Estimated by a model fitted to DFT

| Formula | Theory | Remark | Interfacial work of separation [J/m2] |
|---|---|---|---|
| ZrTe3 (001) on BaZnF4 (010) | ML-predicted r2SCAN+rVV10 | this method failed a lab check: work of separation | 0.23 |
| TiO (001) on CaCO3 (10-11) | ML-predicted r2SCAN+rVV10 | this method failed a lab check: work of separation | 1.22 |
| Sb2Te (0001) on LiZn (111) | ML-predicted r2SCAN+rVV10 | - | 1.02 |
| NdB6 (111) on NdSe (100) | ML-predicted r2SCAN+rVV10 | - | 1.3 |
| ZrTe3 (10-1) on Si (100) | ML-predicted r2SCAN+rVV10 | this method failed a lab check: work of separation | 1.5 |
| Nb (110) on Mo (100) | ML-predicted r2SCAN+rVV10 | - | 4.78 |
| In (110) on RuAl (110) | ML-predicted r2SCAN+rVV10 | - | 2.81 |
| Pm-3m HfRu(110) on Pnma CaSnO3(001) | ML-predicted r2SCAN+rVV10 | this method failed a lab check: work of separation | 3.52 |
| P42/n Hf3Ge(100) on Pm-3n Nb3Au(100) | ML-predicted r2SCAN+rVV10 | - | 4.47 |
| TaSb2 (20-1) on Co2Si (100) | ML-predicted r2SCAN+rVV10 | - | 3.3 |
| Pb(111) on ScPO4(100) (zircon structure) | ML-predicted r2SCAN+rVV10 | this method failed a lab check: a work of adhesion's change between two substrates | 0.36 |
| Nb3S4 (10-10) on TaNi3 (010) | ML-predicted r2SCAN+rVV10 | - | 2.6 |
| Rh2P (100) on Ba2CaWO6 (110) | ML-predicted r2SCAN+rVV10 | this method failed a lab check: work of separation | 1.74 |
| CrB (010) on SrS2 (001) | ML-predicted r2SCAN+rVV10 | this method failed a lab check: work of separation | 2.66 |
| MgMoO4 (110) on tetragonal GeO2 (101) | ML-predicted r2SCAN+rVV10 | - | 1.07 |
| Cs (100) on YF3 (010) | ML-predicted r2SCAN+rVV10 | this method failed a lab check: work of separation | 0.34 |
| LaTe (100) on TiO2 (100) (P4_2/mnm) | ML-predicted r2SCAN+rVV10 | this method failed a lab check: work of separation | 1.61 |
| NaTmS2 (0001) on ZnSe (111)A | ML-predicted r2SCAN+rVV10 | - | 0.63 |
| R-3m Sr2NI(11-20) on F-43m GaP(110) | ML-predicted r2SCAN+rVV10 | - | 0.63 |
| R-3m GeSb2Te4(0001) on R-3m KLaO2(10-14) | ML-predicted r2SCAN+rVV10 | - | 0.37 |
| β-Co (110) on zinc-blende BN (100) | ML-predicted r2SCAN+rVV10 | this method failed a lab check: work of separation | 4.41 |
| TaNi3 (010) on HoAs (100) | ML-predicted r2SCAN+rVV10 | - | 2.69 |
| BaPd (111) on ThN (100) | ML-predicted r2SCAN+rVV10 | - | 1.28 |
| YB6 (110) on RuSe2 (100) | ML-predicted r2SCAN+rVV10 | this method failed a lab check: work of separation | 1.83 |
| TiAl3 (001) on Cr5B3 (101) | ML-predicted r2SCAN+rVV10 | - | 4.98 |
| Ca2Ta2O7 (100) on CaTe (100) | ML-predicted r2SCAN+rVV10 | - | 0.82 |
| ZrCoBi (110) on YF3 (010) | ML-predicted r2SCAN+rVV10 | - | 0.76 |
| Mn2Au (001) on HfO2 (001) (Pbca) | ML-predicted r2SCAN+rVV10 | this method failed a lab check: work of separation | 1.7 |
| HfSi2 (021) on MnSb (10-10) | ML-predicted r2SCAN+rVV10 | - | 1.72 |
| IrSi (011) on Ba3SnO (100) | ML-predicted r2SCAN+rVV10 | - | 2.08 |
| ScNi2 (111) on Au (100) | ML-predicted r2SCAN+rVV10 | - | 3.5 |
| P63/mmc Ti2AlC(0001) on Pmn21 Cu2CdGeS4(010) | ML-predicted r2SCAN+rVV10 | this method failed a lab check: work of separation | 3.09 |